Estimates, from a fitted model

Table. ML-estimated enthalpy of formation ΔH_f [eV/atom].
aluminium monoselenide (AlSe), -1.0
K6Rb4Gd3NiCl21, -2.3
ScO3, -2.4
InIr, -0.20
ZnTeO4, -1.4
RbAg9Te5, -0.24
TeTaCl7, -1.1
ZnCu3, -0.09